Compound  Theory  Remark  Conduction band offset of Zn₀.₀₆₂₅Cd₀.₅Mg₀.₄₃₇₅S with respect to Hg₀.₆₂₅Zn₀.₃₇₅S₀.₈₁₂₅Te₀.₁₈₇₅ [eV]
Hg₀.₆₂₅Zn₀.₃₇₅S₀.₈₁₂₅Te₀.₁₈₇₅/Zn₀.₀₆₂₅Cd₀.₅Mg₀.₄₃₇₅S heterojunction grown on Ge(110)  ML-HSE06+SOC  this method failed a lab check  0.98